Surrogate-model predictions

We ran estimated r²SCAN+rVV10 on P6/mmm YSi2(10-10) on Pnma NiGe(001) and found that its W$_{sep}$ is 2.37 J m-2.
When C2 Ni5Ge3(100) on Fm-3m ScSb(100) is calculated with estimated r²SCAN+rVV10, the W$_{sep}$ is 2.05 J m-2.
When PtSi (100) with a PtAl (111) overlayer is calculated with estimated r²SCAN+rVV10, the W$_{sep}$ is 3.59 J m-2.
We ran estimated r²SCAN+rVV10 on Pmmn CuTe(001) on Fd-3m NdMg2(100) and found that its W$_{sep}$ is 1.47 J m-2.
When HoS (100) with an Al (110) overlayer is calculated with estimated r²SCAN+rVV10, the W$_{sep}$ is 1.24 J m-2.
When NdN (100) with a cubic ZnS (100) overlayer is calculated with estimated r²SCAN+rVV10, the W$_{sep}$ is 1.46 J m-2.
We ran estimated r²SCAN+rVV10 on AlGaAs$_2$ (100) [zincblende (110)] with a SrMg$_2$Sb$_2$ (0001) overlayer and found that its W$_{sep}$ is 0.84 J m-2.
When SiO$_2$ (101) [P4$_1$2$_1$2] with a SiTe$_2$ (0001) overlayer is calculated with estimated r²SCAN+rVV10 (remark: this method failed a lab check: work of separation), the W$_{sep}$ is 0.91 J m-2.
We ran estimated r²SCAN+rVV10 on MgF$_2$ (100) with a Ti$_8$C$_5$ (01-12) overlayer (remark: this method failed a lab check: work of separation) and found that its W$_{sep}$ is 0.94 J m-2.
We ran estimated r²SCAN+rVV10 on P4/mmm NbRu(101) on Cmcm SnSe(111) (remark: this method failed a lab check: work of separation) and found that its W$_{sep}$ is 2.54 J m-2.
When LaOCl (001) with a CaZrO$_3$ (010) overlayer is calculated with estimated r²SCAN+rVV10, the W$_{sep}$ is 0.72 J m-2.
When P63/mmc Sr(10-11) on P63/mmc Ru(10-11) is calculated with estimated r²SCAN+rVV10, the W$_{sep}$ is 2.37 J m-2.
When ScGe (001) with a CoB (001) overlayer is calculated with estimated r²SCAN+rVV10, the W$_{sep}$ is 3.38 J m-2.
When CaMg$_2$As$_2$ (0001) with a NbP (103) overlayer is calculated with estimated r²SCAN+rVV10 (remark: this method failed a lab check: work of separation), the W$_{sep}$ is 1.18 J m-2.
When La(001) on Mo2N(101) (anti-anatase structure) is calculated with estimated r²SCAN+rVV10 (remark: this method has passed no lab check, and failed one on pairs that react), the W$_{sep}$ is 3.41 J m-2.
When F-43m TaRuSb(110) on Fd-3m Bi2Sn2O7(110) is calculated with estimated r²SCAN+rVV10, the W$_{sep}$ is 1.87 J m-2.
When BeO (10-10) with a Cd (0001) overlayer is calculated with estimated r²SCAN+rVV10 (remark: this method failed a lab check: work of separation), the W$_{sep}$ is 0.49 J m-2.
When Y$_2$MoO$_6$ (110) with a bcc W (110) overlayer is calculated with estimated r²SCAN+rVV10 (remark: this method failed a lab check: work of separation), the W$_{sep}$ is 2.07 J m-2.
We ran estimated r²SCAN+rVV10 on NbSe$_2$ (0001) with an YZn (111) overlayer and found that its W$_{sep}$ is 2.3 J m-2.
We ran estimated r²SCAN+rVV10 on I41/a CaMoO4(001) on I-42m NiSi3P4(100) and found that its W$_{sep}$ is 0.38 J m-2.
When Fm-3m Pt(110) on R-3m RbTbSe2(0001) is calculated with estimated r²SCAN+rVV10 (remark: this method failed a lab check: work of separation), the W$_{sep}$ is 0.69 J m-2.
We ran estimated r²SCAN+rVV10 on Cmcm YGe3(001) on Fm-3m Li2S(111) (remark: this method failed a lab check: work of separation) and found that its W$_{sep}$ is 0.7 J m-2.
We ran estimated r²SCAN+rVV10 on PtS$_2$ (0001) with a Ho (0001) overlayer (remark: this method failed a lab check: work of separation) and found that its W$_{sep}$ is 3.11 J m-2.
When MgTe (10-10) with a Tl (10-10) overlayer is calculated with estimated r²SCAN+rVV10 (remark: this method failed a lab check: work of separation), the W$_{sep}$ is 0.44 J m-2.
We ran estimated r²SCAN+rVV10 on P-6m2 MoC(10-10) on P6/mmm TiB2(10-11) and found that its W$_{sep}$ is 4.3 J m-2.
When Ge$_2$Sb$_2$Te$_5$ (0001) with a Nb$_5$Te$_4$ (110) overlayer is calculated with estimated r²SCAN+rVV10 (remark: this method failed a lab check: work of separation), the W$_{sep}$ is 0.31 J m-2.
When TiAl$_3$ (001) with a FeNi (001) overlayer is calculated with estimated r²SCAN+rVV10, the W$_{sep}$ is 3.55 J m-2.
When Al$_3$Sc (111)/CoSi (001) is calculated with estimated r²SCAN+rVV10 (remark: this method has passed no lab check, and failed one on pairs that react), the W$_{sep}$ is 3.01 J m-2.
When AgAlTe$_2$ (110) with a PbSe (110) overlayer is calculated with estimated r²SCAN+rVV10, the W$_{sep}$ is 0.81 J m-2.
We ran estimated r²SCAN+rVV10 on Ni (111) with a TaRu (101) overlayer and found that its W$_{sep}$ is 4.91 J m-2.
We ran estimated r²SCAN+rVV10 on KBrO$_3$ (11-20) with a CaCO$_3$ (10-14) overlayer and found that its W$_{sep}$ is 0.53 J m-2.
We ran estimated r²SCAN+rVV10 on ThO$_2$ (110) with a Sn (100) overlayer (remark: this method failed a lab check: work of separation) and found that its W$_{sep}$ is 0.59 J m-2.